A fitted model's guesses for materials that may not exist (not first-principles results)

face-centered tetragonal In, Ge at infinite dilution / ML-r2SCAN / impurity solution energy relative to its pure element 0.75 eV
Bi (space group R-3m), Cr at infinite dilution / ML-r2SCAN+rVV10 / impurity solution energy relative to its pure element 1.63 eV